According to ML-DFT (r2SCAN), a neutral Os vacancy defect in Er2Ge5OsPdPt2 in Pm, No. 6 (Os-rich) has a ΔE_f of 1.07 eV.
At the ML-DFT (r2SCAN) level, a neutral N vacancy in TlSc4N3 in P63/mmc (N-rich) shows a ΔE_f of 4.63 eV.
According to ML-DFT (r2SCAN), a neutral O vacancy defect in In3HfO6 in R-3, No. 148 (O-rich) has a ΔE_f of 3.53 eV.
According to ML-DFT (r2SCAN), a neutral Te vacancy defect in Te2Rh2In in P4/mbm, No. 127 (Te-rich) has a ΔE_f of 1.93 eV.
According to ML-DFT (r2SCAN), a neutral O vacancy in CdFe2O6 in P-31m (O-rich) has a ΔE_f of 1.55 eV.
At the ML-DFT (r2SCAN) level, a neutral N vacancy defect in Ba3Nb2O6N in I4/mmm, No. 139 (N-rich) shows a ΔE_f of 3.34 eV.
According to ML-r2SCAN+rVV10, a neutral Cd vacancy defect in Cr7Cd2Ni2Te12 in R-3m, No. 166 (Cd-rich) has a ΔE_f of 0.47 eV.
According to ML-DFT (r2SCAN), a neutral Y vacancy defect in YPd9Cu2 in P4/mmm, No. 123 (Y-rich) has a ΔE_f of 4.93 eV.
According to ML-DFT (r2SCAN), a neutral B vacancy in HfBF3 in Pnnm (B-rich) has a ΔE_f of 0.96 eV.
According to ML-DFT (r2SCAN), a neutral N vacancy defect in Zr4BN in Imma, No. 74 (N-rich) has a ΔE_f of 4.45 eV.
According to ML-DFT (r2SCAN), a neutral Nd vacancy defect in NdOs4Cu12 in Im-3, No. 204 (Nd-rich) has a ΔE_f of 4.23 eV.
According to ML-r2SCAN+rVV10, a neutral As vacancy defect in SbAs3S6 in P2_1/m, No. 11 (As-rich) has a ΔE_f of 1.52 eV.
At the ML-DFT (r2SCAN) level, a neutral Ge vacancy defect in Cu3Ge4 in Pnma, No. 62 (Ge-rich) shows a ΔE_f of 0.50 eV.
At the ML-DFT (r2SCAN) level, a neutral Ba vacancy defect in BaLi2La2Zn28Ag3 in Cmcm, No. 63 (Ba-rich) shows a ΔE_f of 3.00 eV.
According to ML-DFT (r2SCAN), a neutral C vacancy defect in V5C2 in C2/c, No. 15 (C-rich) has a ΔE_f of 2.70 eV.
At the ML-r2SCAN+rVV10 level, a neutral Mn vacancy defect in Tl2MnSe2 in Ibam, No. 72 (Mn-rich) shows a ΔE_f of 2.18 eV.
According to ML-DFT (r2SCAN), a neutral N vacancy defect in ScAlN2 in Pnma, No. 62 (N-rich) has a ΔE_f of 4.29 eV.
At the ML-DFT (r2SCAN) level, a neutral S vacancy in K2BeSiS4 in C2 (S-rich) shows a ΔE_f of 2.96 eV.
At the ML-DFT (r2SCAN) level, a neutral Ni vacancy in Mg3TiNi2 in Fd-3m (Ni-rich) shows a ΔE_f of 1.75 eV.
According to ML-DFT (r2SCAN), a neutral Pd vacancy defect in Mg6Pd5Cu in Immm, No. 71 (Pd-rich) has a ΔE_f of 1.49 eV.
At the ML-r2SCANh level, a neutral Te vacancy in ThTe2 in P-3m1 (Te-rich) shows a ΔE_f of 3.81 eV.
At the ML-r2SCAN+rVV10 level, a neutral O vacancy defect in Cr16Si3S9O21 in P-1, No. 2 (O-rich) shows a ΔE_f of 4.82 eV.
At the ML-DFT (r2SCAN) level, a neutral C vacancy in Ti7B10C2 in Fm-3m (C-rich) shows a ΔE_f of 2.01 eV.
At the ML-DFT (r2SCAN) level, a neutral N vacancy in Hf6C2N5 in P-3m1 (N-rich) shows a ΔE_f of 3.41 eV.
At the ML-DFT (r2SCAN) level, a neutral O vacancy defect in La3NbO7 in P-1, No. 2 (O-rich) shows a ΔE_f of 5.95 eV.
At the ML-DFT (r2SCAN) level, a neutral Al vacancy defect in Hf2Al4C5 in R-3m, No. 166 (Al-rich) shows a ΔE_f of 3.72 eV.
At the ML-DFT (r2SCAN) level, a neutral Rh vacancy defect in Rh2Ge3O3 in R-3, No. 148 (Rh-rich) shows a ΔE_f of 2.92 eV.
According to ML-DFT (r2SCAN), a neutral S vacancy defect in Si2TeS in Pmc2_1, No. 26 (S-rich) has a ΔE_f of 2.06 eV.
According to ML-DFT (r2SCAN), a neutral Mn vacancy in MgMnSn in P4/nmm (Mn-rich) has a ΔE_f of 0.83 eV.
According to ML-DFT (r2SCAN), a neutral Hf vacancy defect in HfZr3S6 in C2/m, No. 12 (Hf-rich) has a ΔE_f of 1.76 eV.
At the ML-DFT (r2SCAN) level, a neutral Cu vacancy defect in LaZnCu2 in P6_3/mmc, No. 194 (Cu-rich) shows a ΔE_f of 0.68 eV.
At the ML-DFT (r2SCAN) level, a neutral Al vacancy defect in HfGa2Al8 in Immm, No. 71 (Al-rich) shows a ΔE_f of 0.34 eV.